Machine-learning estimates, not calculations

Task: estimate the surrogate r2SCAN+rVV10 result for Fm-3m YH2(110) on Pm-3m AuZn(100).
Answer: work of separation per unit area 2.14 J m-2

Q: What does surrogate r2SCAN+rVV10 give for an InGaN₂(100) [Pmc2₁] [wurtzite (11-20)]/CaSnO₃(011̄2) [R3̄] junction?
A: The work of separation per unit area is 2.45 J m-2.

Task: estimate the surrogate r2SCAN+rVV10 result for a TiW(100) [Fd3̄m] [bcc (100)]/RuO₂(110) [P4₂/mnm] junction.
Answer: work of separation per unit area 6.28 J m-2

Task: estimate the surrogate r2SCAN+rVV10 result for a ScB₁₂(100) [Fm3̄m]/InPO₄(011) [Cmcm] junction (remark: this method failed a lab check: work of separation).
Answer: work of separation per unit area 1.99 J m-2

Task: estimate the surrogate r2SCAN+rVV10 result for Li₃PO₄(010) with a Ti(0001) overlayer (remark: this method failed a lab check: a work of adhesion's change between two substrates).
Answer: interface separation energy 0.97 J m-2

Q: What does surrogate r2SCAN+rVV10 give for an Ag(100) [Fm3̄m]/K₂S(111) [Fm3̄m] junction (remark: this method failed a lab check: work of separation)?
A: The work of separation per unit area is 0.33 J m-2.

Task: estimate the surrogate r2SCAN+rVV10 result for a SmRh(110) [Pm3̄m]/Rb₂Se(110) [Fm3̄m] junction (remark: this method failed a lab check: work of separation).
Answer: work of separation per unit area 0.78 J m-2

Task: estimate the surrogate r2SCAN+rVV10 result for a HoRh(110) [Pm3̄m]/YSe(100) [Fm3̄m] junction.
Answer: work of separation per unit area 1.5 J m-2

Q: What does surrogate r2SCAN+rVV10 give for a CoGe₂(110) [Cmce]/InPS₄(100) [I4̄] junction (remark: this method failed a lab check: work of separation)?
A: The work of separation per unit area is 1.12 J m-2.

Q: What does surrogate r2SCAN+rVV10 give for Pm-3m TmTl(110) on R-3m Bi2Te2S(0001) (remark: this method failed a lab check: work of separation)?
A: The work of separation per unit area is 1.12 J m-2.

Task: estimate the surrogate r2SCAN+rVV10 result for a ZnGeAs₂(110) [I4̄2d]/ZnF₂(100) [P4₂/mnm] junction.
Answer: work of separation per unit area 0.47 J m-2

Q: What does surrogate r2SCAN+rVV10 give for Pm-3m LaCd(100) on P63/mmc Li3As(10-10) (remark: this method failed a lab check: work of separation)?
A: The work of separation per unit area is 1.09 J m-2.

Q: What does surrogate r2SCAN+rVV10 give for P63/mmc NbSe2(0001) on Fdd2 Sr3As4(010) (remark: this method failed a lab check: work of separation)?
A: The work of separation per unit area is 0.75 J m-2.

Q: What does surrogate r2SCAN+rVV10 give for a TaSb₂(001) [C2/m]/TlInS₂(0001) [P6₃/mmc] junction (remark: this method failed a lab check: work of separation)?
A: The work of separation per unit area is 0.8 J m-2.

Task: estimate the surrogate r2SCAN+rVV10 result for a Rh(100) [Fm3̄m]/Nb₃Pt(111) [Pm3̄n] junction.
Answer: work of separation per unit area 5.43 J m-2

Task: estimate the surrogate r2SCAN+rVV10 result for a ScAuSn(110) [F4̄3m]/Ca₃AsN(100) [Pnma] junction.
Answer: work of separation per unit area 1.63 J m-2

Task: estimate the surrogate r2SCAN+rVV10 result for an InGaP₂(100) [P4̄m2] [zincblende (110)]/CuGaSe₂(101) [I4̄2d] junction.
Answer: work of separation per unit area 0.69 J m-2

Task: estimate the surrogate r2SCAN+rVV10 result for a Co₂MnSi(110) [Fm3̄m]/Mo₃Ga(110) [Pm3̄n] junction.
Answer: work of separation per unit area 4.51 J m-2

Task: estimate the surrogate r2SCAN+rVV10 result for TaN-terminated ε-TaN-structured TaN(0001) with a Sr(001) overlayer (remark: this method has passed no lab check, and failed one on pairs that react).
Answer: interface separation energy 2.48 J m-2

Task: estimate the surrogate r2SCAN+rVV10 result for a ZrN(100) [Fm3̄m]/MgAl₂C₂(101̄1) [P3̄m1] junction (remark: this method failed a lab check: work of separation).
Answer: work of separation per unit area 2.28 J m-2

Q: What does surrogate r2SCAN+rVV10 give for a Bi₂Ir₂O₇(100) [Fd3̄m]/BaTiF₆(011̄2) [R3̄m] junction (remark: this method failed a lab check: work of separation)?
A: The work of separation per unit area is 0.51 J m-2.

Q: What does surrogate r2SCAN+rVV10 give for a Sr₃Ti₂O₇(001) [I4/mmm]/GaP(100) [F4̄3m] junction?
A: The work of separation per unit area is 1.24 J m-2.

Task: estimate the surrogate r2SCAN+rVV10 result for Fd-3m YPt2(111) on P4/mmm FePd(101).
Answer: work of separation per unit area 3.47 J m-2

Task: estimate the surrogate r2SCAN+rVV10 result for Ni(001) on TaSi2(11−21) (C40 structure) (remark: this method has passed no lab check, and failed one on pairs that react).
Answer: interface separation energy 4.77 J m-2

Task: estimate the surrogate r2SCAN+rVV10 result for Pd₂Si(112̄1) with a Sc(0001) overlayer (remark: this method has passed no lab check, and failed one on pairs that react).
Answer: interface separation energy 3.73 J m-2

Task: estimate the surrogate r2SCAN+rVV10 result for I4/mmm WSi2(001) on Pnma Sr2Sn(001) (remark: this method failed a lab check: work of separation).
Answer: work of separation per unit area 1.82 J m-2

Q: What does surrogate r2SCAN+rVV10 give for a V₃Ge(110) [Pm3̄n]/BaAu₂O₄(112) [I4₁/a] junction (remark: this method failed a lab check: work of separation)?
A: The work of separation per unit area is 6.15 J m-2.

Q: What does surrogate r2SCAN+rVV10 give for a TaIrTe₄(001) [Pmn2₁]/In(001) [I4/mmm] junction?
A: The work of separation per unit area is 0.44 J m-2.

Q: What does surrogate r2SCAN+rVV10 give for a Be(101̄0) [P6₃/mmc]/BeO(101̄0) [P6₃mc] junction (remark: this method failed a lab check: work of separation)?
A: The work of separation per unit area is 1.1 J m-2.

Q: What does surrogate r2SCAN+rVV10 give for a Gd₂BiO₂(001) [I4/mmm]/LaP(100) [Fm3̄m] junction (remark: this method failed a lab check: work of separation)?
A: The work of separation per unit area is 1.64 J m-2.

Task: estimate the surrogate r2SCAN+rVV10 result for LiCl(001) with a Ba(110) overlayer (remark: this method failed a lab check: a work of adhesion's change between two substrates).
Answer: interface separation energy 0.37 J m-2

Task: estimate the surrogate r2SCAN+rVV10 result for an AlF₃(112̄0) [R3̄c]/SnSe(010) [Cmcm] junction.
Answer: work of separation per unit area 0.23 J m-2